Values estimated by a neural network

MgWAsP(102) surface (I2_12_12_1); an ML model of the study of adsorption in HSE06 (starting from r²SCAN's structures); S adsorption energy (HSE06): -1.5 eV
DyPtIn(11-21) surface (P-62m); ML-r2SCAN; hydrogen adsorption energy calculated with the r²SCAN functional: -0.5 eV